Predictions of a model fitted to DFT for known or invented materials (not calculations)

Within ML-r²SCAN and r²SCAN+rVV10, BaGe2P2 (#105) is found to have a static dielectric constant of 17.4.

Within ML-HSE06 hybrid DFT, SrZn2ZrTaN5 (#9) is found to have a static dielectric constant of 14.8.

Within ML-r²SCAN and r²SCAN+rVV10, Sr4TeS3 (#13) is found to have a static dielectric constant of 10.9.

Within ML-r2SCAN meta-GGA, SiH2S (#20) is found to have a static dielectric constant of 4.47.

Within ML-r²SCAN and r²SCAN+rVV10, BaSr5In2GeSe10 (C2/m) is found to have a static dielectric constant of 27.5.

Within ML-r²SCAN and r²SCAN+rVV10, Fr4SnHg2PdCl12 (#15) is found to have a static dielectric constant of 9.3.

BaSnGaF7 (#174) was studied in ML-r²SCAN+U and HSE06, where its static dielectric constant equals 20.1.

La2Ni3O8 (#12) was studied in ML-r²SCAN+U, where its static dielectric constant equals 14.5.

Within ML-r²SCAN and r²SCAN+rVV10, Mg4Te3S (#160) is found to have a static dielectric constant of 7.2.

Ga4SnO7 (#31) was studied in ML-r2SCAN meta-GGA, where its static dielectric constant equals 8.9.

La2FeGaO6 (#148) was studied in ML-r2SCAN meta-GGA, where its static dielectric constant equals 34.2.

Within ML-PBEsol+U, CuSc3O6 (#2) is found to have a static dielectric constant of 20.2.

AgAl5Se8 (#5) was studied in ML-HSEsol, where its static dielectric constant equals 7.9.

Ba2ScTaO6 (#225) was studied in ML-r²SCANh, where its static dielectric constant equals 36.3.

Within ML-r²SCAN+rVV10, K4OF2 (Cmmm) is found to have a static dielectric constant of 7.3.

HfPo3O8 (#206) was studied in ML-HSEsol, where its static dielectric constant equals 41.1.

MgGaGe2B6 (C2) was studied in ML-r2SCAN meta-GGA, where its static dielectric constant equals 16.5.

Within ML-r2SCAN meta-GGA, LaAg4In (#216) is found to have a static dielectric constant of 35.9.

BaIn2F8 (#12) was studied in ML-r2SCAN meta-GGA, where its static dielectric constant equals 9.9.

Sr2Ge3O8 (#12) was studied in ML-HSE06 hybrid DFT, where its static dielectric constant equals 11.4.

La2ScCrS6 (#176) was studied in ML-r²SCANh, where its static dielectric constant equals 19.1.

Ba2HfO4 (#139) was studied in ML-r²SCANh, where its static dielectric constant equals 28.1.

Within ML-r²SCAN and PBEsol+U, K2BeSiS4 (#5) is found to have a static dielectric constant of 7.7.

CaY4Si3O13 (#147) was studied in ML-HSE06 hybrid DFT, where its static dielectric constant equals 15.4.